| Crystal | Space group | Case | Functional | Result |
|---|---|---|---|---|
| CuSnBi2F13 | Pbcm | at 300 K | ML-r²SCAN | κ_lat without phonon-isotope scattering 1.00 W/(m K) |
| TiSn3O8 | P2/c | - | ML-r²SCAN | directionally averaged lattice thermal conductivity κl at 300 K for a monoisotopic composition (Peierls–Boltzmann equation, r2SCAN) 16.1 W/(m K) |
| GaCrS3 | Pnma | temperature: 300 | ML-r2SCAN+rVV10 | directionally averaged lattice thermal conductivity κl at 300 K for a monoisotopic composition (Peierls–Boltzmann equation, r2SCAN) 20.1 W/(m K) |
| mullite-type Bi2Al4O9 | - | - | ML-r²SCAN | directionally averaged lattice thermal conductivity κl at 300 K for a monoisotopic composition (Peierls–Boltzmann equation, r2SCAN) 9.2 W/(m K) |
| W5Se6O9 | P-421m | at 300 K | ML-r2SCAN+rVV10 | κ_lat without phonon-isotope scattering 5.8 W/(m K) |
| KNdGeS4 | P21 | at 300 kelvin | ML-r2SCAN+rVV10 | κ_lat without phonon-isotope scattering 0.97 W/(m K) |
| Ba2SnTe3 | C2/m | at 300 kelvin | ML-r2SCAN+rVV10 | κ_lat without phonon-isotope scattering 0.83 W/(m K) |
| CaHgBi4O8 | P4/nmm | at 300 kelvin | ML-r2SCAN+rVV10 | κ_lat without phonon-isotope scattering 2.05 W/(m K) |
| CdSi2Ag4HgTe8 | C2/m | at 300 kelvin | ML-r²SCAN | κ_lat without phonon-isotope scattering 0.36 W/(m K) |
| Sr2Al2Cd6O11 | P-1 | temperature: 300 | ML-r²SCAN | directionally averaged lattice thermal conductivity κl at 300 K for a monoisotopic composition (Peierls–Boltzmann equation, r2SCAN) 1.62 W/(m K) |
| KHC3N2 | P21/c | at 300 kelvin | ML-r²SCAN | κ_lat without phonon-isotope scattering 0.84 W/(m K) |
| M′-SmTaO4 | - | at 300 kelvin | ML-r²SCAN | κ_lat without phonon-isotope scattering 7.5 W/(m K) |